Approximate values from a learned model for possibly hypothetical materials:

the hexagonal MoTe<sub>2</sub>(0001)/orthorhombic MgB<sub>4</sub>(100) interface was studied in ML-r2SCAN+rVV10, where its interface dipole equals 0.37 eV. VRuIr (space group Cmcm) was studied in ML-r2SCAN, where its mean phonon frequency equals 176 cm-1. Sc<sub>2</sub>Ir<sub>3</sub>PtGe<sub>4</sub> (space group P-4m2) was studied in ML-r2SCAN, where its formation energy with spin-orbit coupling equals -0.69 eV/atom. Within ML-r2SCAN shifted to the HSE06 gap, Cu<sub>2</sub>HfTe<sub>2</sub>O (space group C2/m) is found to have a birefringence at 589 nm of 0.64. C<sub>15</sub>H<sub>14</sub>F<sub>2</sub>N<sub>2</sub>O<sub>3</sub> (space group P-1) was studied in ML-r2SCAN+rVV10, where its distance to the next conduction band equals 0.08 eV. Within ML-r2SCAN, Pd4Pt3Al (space group I4/mmm) is found to have an elastic constant (C66) of 87.8 GPa. Within ML-r2SCAN, CaZnRhP2 (space group I-4m2) is found to have a density of 5.39 g/cm³. Hf14Co3W3 (space group P-4) was studied in ML-r2SCAN, where its volume equals 19.2 Å³/atom.